Surrogate-model predictions

| compound | functional | remark | result |
|---|---|---|---|
| Cmcm TlI(001) on Pnma Ca₃AsN(100) | surrogate r2SCAN+rVV10 | - | work of separation per unit area 1 J m-2 |
| P3₁21 Te(101̄0) on I4/mmm Ba₂ZnN₂(001) | surrogate r2SCAN+rVV10 | - | work of separation per unit area 0.6 J m-2 |
| I4₁/amd Mo₂N(101) on Pm3̄m TiIr₃(100) | surrogate r2SCAN+rVV10 | - | work of separation per unit area 5.8 J m-2 |
| P6/mmm YGa2(0001) on Pm-3m NbO(100) | surrogate r2SCAN+rVV10 | - | work of separation per unit area 2.7 J m-2 |
| Fm3̄m Co₂MnSi(110) on Fm3̄m KH(110) | surrogate r2SCAN+rVV10 | this method failed a lab check: work of separation | work of separation per unit area 1.3 J m-2 |
| Pbca HfO₂(010) on R3̄m BaTiF₆(101̄0) | surrogate r2SCAN+rVV10 | - | work of separation per unit area 1.5 J m-2 |
| P6₃mc Ru₇B₃(101̄0) on Pnma GeSe(100) | surrogate r2SCAN+rVV10 | this method failed a lab check: work of separation | work of separation per unit area 2.6 J m-2 |
| Im3̄m V(110) on Cmcm InI(010) | surrogate r2SCAN+rVV10 | this method failed a lab check: work of separation | work of separation per unit area 1.4 J m-2 |
| Fm3̄m ThN(111) on Cmce KO(110) | surrogate r2SCAN+rVV10 | this method failed a lab check: work of separation | work of separation per unit area 2.6 J m-2 |
| Fm3̄m Ir(100) on P6₃/mmc PtSn(101̄0) | surrogate r2SCAN+rVV10 | - | work of separation per unit area 3.4 J m-2 |
| P63mc Ru7B3(10-10) on P63/mmc K3Sb(10-11) | surrogate r2SCAN+rVV10 | this method failed a lab check: work of separation | work of separation per unit area 1.4 J m-2 |
| Al(111) on a zircon-type YVO₄(100) substrate | surrogate r2SCAN+rVV10 | this method failed a lab check: a work of adhesion's change between two substrates | interface separation energy 0.9 J m-2 |
| Pm3̄m LuMg(100) on Pm3̄m Ni₃Si(110) | surrogate r2SCAN+rVV10 | - | work of separation per unit area 4.3 J m-2 |
| Fm3̄m GdSb(100) on R3̄m CaCN₂(011̄2) | surrogate r2SCAN+rVV10 | this method failed a lab check: work of separation | work of separation per unit area 0.8 J m-2 |
| Fm3̄m Ir(111) on Fm3̄m Li₂Te(111) | surrogate r2SCAN+rVV10 | this method failed a lab check: work of separation | work of separation per unit area 1.2 J m-2 |
| P6322 Ni3N(0001) on P-3m1 CaZn2P2(0001) | surrogate r2SCAN+rVV10 | this method failed a lab check: work of separation | work of separation per unit area 2.4 J m-2 |
| I4/mmm HfH₂(101) on P4₂/mnm GeO₂(100) | surrogate r2SCAN+rVV10 | this method failed a lab check: work of separation | work of separation per unit area 2.3 J m-2 |
| Pnma SrNbO3(010) on Pnma LaGaO3(001) | surrogate r2SCAN+rVV10 | this method failed a lab check: work of separation | work of separation per unit area 2 J m-2 |
| Fm3̄m CaF₂(111) on P4₂/mnm MnF₂(100) | surrogate r2SCAN+rVV10 | - | work of separation per unit area 0.7 J m-2 |
| I4/mmm NbPd3(001) on Pbca PdS2(001) | surrogate r2SCAN+rVV10 | this method failed a lab check: work of separation | work of separation per unit area 2.4 J m-2 |
| P6₃/mmc Co(0001) on Pnma CoB(210) | surrogate r2SCAN+rVV10 | - | work of separation per unit area 4.3 J m-2 |
| P6₃/mmc Zr(101̄1) on F4̄3m BAs(111)A | surrogate r2SCAN+rVV10 | this method failed a lab check: work of separation | work of separation per unit area 4.4 J m-2 |
| P3̄m1 TiTe₂(0001) on I4₁/amd YSi₂(001) | surrogate r2SCAN+rVV10 | - | work of separation per unit area 0.4 J m-2 |
| Pm-3m HfIr3(111) on P3221 SiO2(10-10) | surrogate r2SCAN+rVV10 | this method failed a lab check: work of separation | work of separation per unit area 3.2 J m-2 |
| I-4 Ni3P(110) on Cmce Ba5Sb4(100) | surrogate r2SCAN+rVV10 | this method failed a lab check: work of separation | work of separation per unit area 1.6 J m-2 |
| P4/mcc NbTe4(100) on P-62m Pd2Si(10-10) | surrogate r2SCAN+rVV10 | - | work of separation per unit area 1.3 J m-2 |
| Im-3m Cr(110) on P-3m1 TiSe2(0001) | surrogate r2SCAN+rVV10 | - | work of separation per unit area 1.9 J m-2 |
| P6₃mc CdSe(101̄0) on P3̄m1 SrMg₂N₂(0001) | surrogate r2SCAN+rVV10 | - | work of separation per unit area 0.7 J m-2 |
| Ni(001) on a spinel-type ZnAl₂O₄(001) substrate | surrogate r2SCAN+rVV10 | this method failed a lab check: a work of adhesion's change between two substrates | interface separation energy 1.6 J m-2 |
| P2₁/m MoTe₂(001) on C2/m MgV₂O₆(001) | surrogate r2SCAN+rVV10 | this method failed a lab check: work of separation | work of separation per unit area 0.2 J m-2 |
| P-6m2 NbN(10-12) on Pm-3m YPd3(111) | surrogate r2SCAN+rVV10 | - | work of separation per unit area 3.3 J m-2 |
| P3̄m1 Sb₂Te(0001) on P3̄m1 SnS₂(0001) | surrogate r2SCAN+rVV10 | this method failed a lab check: work of separation | work of separation per unit area 0.3 J m-2 |